Neural-network predictions for known or invented materials

compound, method, remark, formation energy per atom (ΔE_f) [eV/atom]
amorphous Ge9As11Se80, ML-r2SCAN+D3, a learned potential made the glass, -0.02
"a-Ta–Al–Y–Sc–O (12.6 at.% Ta, 11.5 at.% Al, 6.6 at.% Y, 4.2 at.% Sc and 65 at.% O)", ML-r²SCAN, a learned potential made the glass, -3.23
amorphous Sb45Sc28Al27 oxide, ML-r²SCAN, a learned potential made the glass, -2.60
"a-Si–Sc–O–N (24.8 at.% Si, 13.9 at.% Sc, 42.9 at.% O and 18.4 at.% N)", ML-r²SCAN, a learned potential made the glass, -2.56
"a-Si–Y–Sc–La–O (14.8 at.% Si, 11.9 at.% Y, 7 at.% Sc, 3.3 at.% La and 63 at.% O)", ML-r²SCAN, a learned potential made the glass, -3.44
"a-Ta–Si–Y–O–N (14.2 at.% Ta, 12.4 at.% Si, 8.9 at.% Y, 46.5 at.% O and 18.1 at.% N)", ML-r²SCAN, a learned potential made the glass, -2.56
"a-Si–Mg–O–N (29.4 at.% Si, 8.8 at.% Mg, 50 at.% O and 11.7 at.% N)", ML-r²SCAN, a learned potential made the glass, -2.50
"a-Si–Al–Sc–O–N (30.2 at.% Si, 4.9 at.% Al, 2.6 at.% Sc, 43.6 at.% O and 18.7 at.% N)", ML-r²SCAN, a learned potential made the glass, -2.34